Estimates for ideal, clean interfaces

Q: What does ML-r2SCAN+rVV10 give for Cmcm Zr3AlN(021) on P-3m1 ZrTe2(0001)?
A: The work of separation per unit area is 1.5 J/m2.